Estimated by a model fitted to DFT

Pm-3m YbIn(110) on Pm-3m TaIr3(100); ML-r²SCAN+rVV10; work of separation (WoS) 3.85 J m⁻²
Ni2Ge(001) [Pnma]/Nb21S8(110) [I4/m] interface; ML-r²SCAN+rVV10; work of separation (WoS) 4.71 J m⁻²
P4/mmm Ba2Nb5O9(001) on P63/mmc PtSb(10-10); ML-r²SCAN+rVV10; work of separation (WoS) 1.18 J m⁻²
Cd(0001)/Pt-terminated delafossite-type PtCoO2(0001) interface; ML-r²SCAN+rVV10 (remark: this method has passed no lab check, and failed one on pairs that react); interfacial cleavage energy 3.38 J m⁻²
Cu3VSe4(110) [P-43m]/La2Hf2O7(110) [Fd-3m] interface; ML-r²SCAN+rVV10; work of separation (WoS) 0.72 J m⁻²
ZrH2(112) [I4/mmm]/InSe(0001) [P-6m2] interface; ML-r²SCAN+rVV10 (remark: this method failed a lab check: work of separation); work of separation (WoS) 0.95 J m⁻²
P63/mmc Ti2AlC(0001) on Imma BaPbO3(110); ML-r²SCAN+rVV10 (remark: this method failed a lab check: work of separation); work of separation (WoS) 4.74 J m⁻²
KTbS2(10-14) [R-3m]/HgF2(110) [Fm-3m] interface; ML-r²SCAN+rVV10; work of separation (WoS) 1.35 J m⁻²
TiSi2(021) [Cmcm]/GaN(110) [F-43m] interface; ML-r²SCAN+rVV10 (remark: this method failed a lab check: work of separation); work of separation (WoS) 2.08 J m⁻²
TiN(100) [Fm-3m]/Ta2Si(101) [I4/mcm] interface; ML-r²SCAN+rVV10; work of separation (WoS) 2.91 J m⁻²
V3Si(111) [Pm-3n]/MgBr2(0001) [P-3m1] interface; ML-r²SCAN+rVV10 (remark: this method failed a lab check: work of separation); work of separation (WoS) 0.65 J m⁻²
I4/mmm ZrAl3(001) on I4/mmm TiAl3(001); ML-r²SCAN+rVV10; work of separation (WoS) 4.3 J m⁻²
Ni(111)/ζ-Fe2N-type V2C(110) interface; ML-r²SCAN+rVV10 (remark: this method has passed no lab check, and failed one on pairs that react); interfacial cleavage energy 4.24 J m⁻²
TiW(110) [Fd-3m] [bcc (110)]/LaRu2(110) [Fd-3m] interface; ML-r²SCAN+rVV10; work of separation (WoS) 4.52 J m⁻²
ZrNi3(10-10) [P6_3/mmc]/FePt(001) [P4/mmm] interface; ML-r²SCAN+rVV10; work of separation (WoS) 4.65 J m⁻²
Mo2N(001) [I4_1/amd]/CsS(011) [Immm] interface; ML-r²SCAN+rVV10 (remark: this method failed a lab check: work of separation); work of separation (WoS) 1.22 J m⁻²
BaHfN2(001) [P4/nmm]/KErS2(10-14) [R-3m] interface; ML-r²SCAN+rVV10; work of separation (WoS) 1 J m⁻²
Nb5Se4(100) [I4/m]/ScNiSb(110) [F-43m] interface; ML-r²SCAN+rVV10 (remark: this method failed a lab check: work of separation); work of separation (WoS) 1.23 J m⁻²
Ir(111) [Fm-3m]/GaAs(111)A [F-43m] interface; ML-r²SCAN+rVV10 (remark: this method failed a lab check: work of separation); work of separation (WoS) 2.26 J m⁻²
Sn(110) [I4_1/amd]/BaNiF6(11-20) [R-3m] interface; ML-r²SCAN+rVV10 (remark: this method failed a lab check: work of separation); work of separation (WoS) 1.57 J m⁻²
TiAl(101)/BN(0001) (layered boron nitride type) interface; ML-r²SCAN+rVV10 (remark: this method failed its lab check); interfacial cleavage energy 0.29 J m⁻²
I4/m Ta4N5(100) on P4/mmm BaNb7O9(001); ML-r²SCAN+rVV10; work of separation (WoS) 1.72 J m⁻²
Nb(100) [Im-3m]/PbBrF(001) [P4/nmm] interface; ML-r²SCAN+rVV10 (remark: this method failed a lab check: work of separation); work of separation (WoS) 1.23 J m⁻²
Ru(10-10) [P6_3/mmc]/NbSe3(001) [P2_1/m] interface; ML-r²SCAN+rVV10; work of separation (WoS) 2.58 J m⁻²